Estimates, from a fitted model

For each compound: ML-estimated formation enthalpy [eV/atom]; ML-estimated average atomic volume [Å³]; ML-estimated thermal expansion coefficient [10⁻⁶/K]; ML-estimated thermal conductivity k [W m⁻¹ K⁻¹]
AgBi2, 0.04 27 18.9 14.4
Ti3Si, -0.52 15.9 9.7 11.6
CaN, -0.83 17.3 16.3 5.4
Al(ClO3)3, -0.54 14.0 36.2 2.78
KTmTlFeTe4, -0.84 32 20.4 0.64
GeLi2, -0.35 15.5 27.9 15.2
CoRuO3, -1.22 10.1 9.2 8.2
NaClO2F2, -1.02 14.7 44.6 1.11
CoH4NO6, -0.80 9.4 25.0 1.69
SrIrO2.949Br0.03, -1.88 12.5 9.5 2.31
P2H8MoO4, -0.88 10.6 25.4 2.63
Zn3NF3, -1.81 11.5 13.8 3.02
P2S5, -0.24 25 20.0 3.58
ScClO, -3.34 17.9 11.8 8.3
MnOs, -0.05 13.2 7.9 42.8
Ca5As3, -1.24 27 16.8 2.14